Surrogate-model predictions for known or invented materials (not first-principles results).

Task: estimate the ML-r2SCAN+rVV10 result for Ru(0001)/scheelite-type PbWO<sub>4</sub>(101) (remark: this method failed a lab check).
Answer: separation work 0.89 J m⁻²

Q: What does ML-r2SCAN+rVV10 give for Bi(0001) on Mo5Si3(101) (W5Si3 structure) (remark: this method failed a lab check)?
A: The separation work is 1.54 J m⁻².

Q: What does ML-r2SCAN+rVV10 give for Bi(0001)/tugarinovite-type WO<sub>2</sub>(111) (remark: this method failed a lab check)?
A: The separation work is 0.63 J m⁻².

Task: estimate the ML-r2SCAN+rVV10 result for Cr(110)/Zr-terminated orthorhombic perovskite-type SrZrO<sub>3</sub>(101) (remark: this method failed a lab check).
Answer: separation work 1.85 J m⁻²

Task: estimate the ML-r2SCAN+rVV10 result for Bi(0001)/delafossite-type PdCoO<sub>2</sub>(01−11) (remark: this method failed a lab check).
Answer: separation work 1.10 J m⁻²

Q: What does ML-r2SCAN+rVV10 give for In(101)/γ-LiAlO2-type LiAlO<sub>2</sub>(100) (remark: this method failed a lab check)?
A: The separation work is 0.36 J m⁻².

Task: estimate the ML-r2SCAN+rVV10 result for Tl(0001)/rock salt-type NaCl(001) (remark: this method failed a lab check).
Answer: separation work 0.26 J m⁻²

Q: What does ML-r2SCAN+rVV10 give for Pd(111)/C-terminated tungsten carbide-type MoC(0001) (remark: this method failed a lab check)?
A: The separation work is 4.94 J m⁻².

Q: What does ML-r2SCAN+rVV10 give for Ga(010)/rock salt-type TiC(001) (remark: this method failed a lab check)?
A: The separation work is 1.87 J m⁻².

Q: What does ML-r2SCAN+rVV10 give for Sb(0001)/β-YF3-type YF<sub>3</sub>(010) (remark: this method failed a lab check)?
A: The separation work is 0.21 J m⁻².

Q: What does ML-r2SCAN+rVV10 give for Sn(100)/BaO-terminated cubic perovskite-type BaSnO<sub>3</sub>(001) (remark: this method failed a lab check)?
A: The separation work is 0.60 J m⁻².

Task: estimate the ML-r2SCAN+rVV10 result for Pb(111) on SrHfO3(001) (orthorhombic perovskite structure) (remark: this method failed a lab check).
Answer: separation work 0.59 J m⁻²